Estimated by a model fitted to DFT

According to surrogate r2SCAN+rVV10, cubic LaMg2(111) on trigonal Hf2N2S(0001) (remark: this method failed a lab check: work of separation) has a W_sep of 1.99 J m⁻².
At the surrogate r2SCAN+rVV10 level, Fm-3m Au(100) on I4/mcm Mo2B(101) shows a W_sep of 3.47 J m⁻².
According to surrogate r2SCAN+rVV10, tetragonal Cu2HgSiTe4(110) on orthorhombic LaYO3(100) has a W_sep of 0.82 J m⁻².
At the surrogate r2SCAN+rVV10 level, Fd-3m HfW2(110) on P6/mmm MgB2(10-11) shows a W_sep of 4.22 J m⁻².
According to surrogate r2SCAN+rVV10, Ce(111) bonded to LiGaO2(100) (β-NaFeO2 structure) (remark: this method failed a lab check: a work of adhesion's change between two substrates) has a W_sep of 2.38 J m⁻².
According to surrogate r2SCAN+rVV10, cubic Mo3Si(100) on cubic K(100) has a W_sep of 1.1 J m⁻².
According to surrogate r2SCAN+rVV10, hexagonal Pd2Si(0001) on orthorhombic YScO3(110) (remark: this method failed a lab check: work of separation) has a W_sep of 1.27 J m⁻².
According to surrogate r2SCAN+rVV10, monoclinic TaSe3(001) on cubic MgO(100) (remark: this method failed a lab check: work of separation) has a W_sep of 0.37 J m⁻².
According to surrogate r2SCAN+rVV10, Fd-3m Co3O4(110) on P21/c NdS2(010) has a W_sep of 1.72 J m⁻².
At the surrogate r2SCAN+rVV10 level, I-43d Cu15Si4(110) on F-43m NdPdBi(110) (remark: this method failed a lab check: work of separation) shows a W_sep of 2.17 J m⁻².
According to surrogate r2SCAN+rVV10, rhombohedral AgScO2(11-20) on orthorhombic BaCO3(100) has a W_sep of 0.88 J m⁻².
According to surrogate r2SCAN+rVV10, P6/mmm HfB2(0001) on Fd-3m Si(110) (remark: this method failed a lab check: work of separation) has a W_sep of 4.31 J m⁻².